Estimates, from a fitted model

Columns: ML-estimated formation enthalpy [eV/atom]; ML-estimated hardness [gigapascals]; ML-estimated volume per atom [Å^3]
zinc nitride fluoride | -1.1, 4.65, 13.10
trisilver phosphide | 0.03, 1.87, 17.45
GaH4Li | -0.14, 1.27, 11.98
MgCa2Ge2O7 | -2.7, 5.2, 13.57
HfIn1.3Ga1.7 | -0.36, 2.68, 19.25
CdH2 | 0.17, 1.34, 12.43
P2TeO7 | -2.0, 4.90, 13.24
MoCs2F6 | -2.9, 2.08, 19.77
Sn3Au | -0.11, 1.33, 24.5
Al6Ba4O13 | -3.4, 6.1, 15.54
Cs3SbO4 | -1.8, 1.53, 24.5
PtNa2Br4 (space group P4/mmm) | -1.2, 0.71, 29.2
Mg2Ti (space group Fm-3m) | -0.01, 1.99, 20.6
EuBr3 | -2.0, 0.89, 30.1
Bi14Co3 | 0.06, 1.19, 27.9
Ca3W | 0.18, 0.94, 34.7
AlLiH2O3 | -2.2, 3.54, 8.00
CdCS3 | -0.28, 1.23, 20.1
Se0.72Te0.28 | -0.02, 0.89, 28.1
MoBr4 | -0.68, 1.20, 28.6
TiSiB | -0.73, 16.3, 11.36
beryllium molybdate | -2.3, 5.6, 13.70
silver metagermanate | -1.0, 3.07, 14.25
Zr2Dy2Te7 | -1.3, 1.98, 29.9